Neural-network predictions for possibly hypothetical materials

formula, space group, method, result
TaCoSi, "P-62m, #189", ML-DFT-r2SCAN, Drude plasma frequency 1.7 eV
Zn2Fe2Ag5TeSe12, I-4, ML-r2SCAN+rVV10, Drude plasma frequency 1.1 eV
Ba₃Ir₄Zn₄, "I-43m, #217", ML-DFT-r2SCAN, Drude plasma frequency 1.7 eV
OZn2, Fddd, "an ML model of the bands' velocities (r2SCAN, with PBEsol's spin-orbit correction)", intraband plasma energy at the r2SCAN level 2.2 eV